Estimates, from a fitted model

Columns: ML-estimated band gap [eV]; ML-estimated enthalpy of formation [eV/atom]; ML-estimated melting point T_m [K]; ML-estimated volume per atom [Å³/atom]
Rb3As2, 0.56, -0.54, 878, 38
Tl2SBr6, 2.16, -0.49, 629, 31
Zn4SiSe6, 2.73, -0.80, 1398, 23
PSi6, 1.10, -0.10, 1430, 19.4
Zn2HgPt2Se5, 1.00, -0.50, 1215, 22
Pt0.9Co0.1O, 1.15, -0.54, 1533, 12.0
SnAg2CdSe4, 1.05, -0.38, 1084, 27
GaK3P2, 1.48, -0.57, 997, 30